Estimated by a model fitted to DFT

- LaZn$_5$(10$\bar{1}$0) covered by Ni$_3$P(110): ML-r2SCAN+rVV10 work of separation 2.6 J/m²
- hexagonal CdSe(11$\bar{2}$0) covered by NiAs(10$\bar{1}$0): ML-r2SCAN+rVV10 (remark: this method failed a lab check: work of separation) work of separation 0.4 J/m²
- Ba$_3$GeO(010) covered by ErMg(110): ML-r2SCAN+rVV10 (remark: this method failed a lab check: work of separation) work of separation 1.2 J/m²
- hexagonal MoTe$_2$(0001) covered by Nb$_2$O$_5$(100): ML-r2SCAN+rVV10 work of separation 0.3 J/m²
- BiTi$_8$O$_7$(010) covered by Nb(111): ML-r2SCAN+rVV10 work of separation 2.5 J/m²
- CrB(111) covered by hexagonal La(0001): ML-r2SCAN+rVV10 work of separation 3.1 J/m²
- LiPd(10$\bar{1}$1) covered by ZrPtGe(100): ML-r2SCAN+rVV10 work of separation 2.9 J/m²
- TiGe$_2$(111) covered by NiB(111): ML-r2SCAN+rVV10 work of separation 2.1 J/m²
- cubic CdSe(100) covered by Cr(110): ML-r2SCAN+rVV10 (remark: this method failed a lab check: work of separation) work of separation 1.9 J/m²
- NdCd(110) covered by FePd(001): ML-r2SCAN+rVV10 work of separation 2.9 J/m²
- Nd(0001) covered by TaO$_2$(110): ML-r2SCAN+rVV10 work of separation 2.4 J/m²
- MgGeAs$_2$(001) covered by KZnF$_3$(100): ML-r2SCAN+rVV10 work of separation 1.3 J/m²